Estimates, from a fitted model

ML-estimated linear thermal expansion coefficient [10⁻⁶/K]
FeN5O14 (I-4) = 21.6
BaNa0.89Li0.11O0.1F2.8 (Pm-3m) = 27.8
CN2O2Y2 (P-3m1) = 7.6
GeTaTi = 8.4
FeCrAsS6 = 13.4
Fe0.7Rh1.3 = 9.9
Fe1.7Ca0.3N0.636C0.204 = 13.0
La3InO6 (Cmc21) = 10.4
V2Zn3Te8 = 14.8
Be3Fe2Si6O18 = 2.3
Sr0.6Pb0.4CrGe2O6 = 7.3
Ca0.47Cd0.53O = 13.5
ErOBr = 16.7
CeSiPRu2 = 9.8
VO0.352C0.528 = 9.3
MgNiSiO4 = 9.9
CrCoPb2O6 = 14.1
Mo0.68V0.32 = 6.3
Co4SiC4 (P63mc) = 8.8
Mo0.7V0.3 = 6.3
RbTiVO5 = 10.7
Si1.1Co0.99Ni0.01 = 10.3
CsTa4N7 = 7.2
Ti0.87Y0.13O1.962 = 8.0
EuHO2 (Pnma) = 11.2
Tb3Mg2As3O14 = 7.0
Na4CoCdTeO7 = 19.3
Na0.98Fe0.7Co0.3O2 = 10.5
Y2Mn2Si2CSe = 11.9
YSc13 = 10.5
Al1.044Ni0.8136Cu0.0904Pt0.048 = 13.1
Ba2Re2O7 = 9.8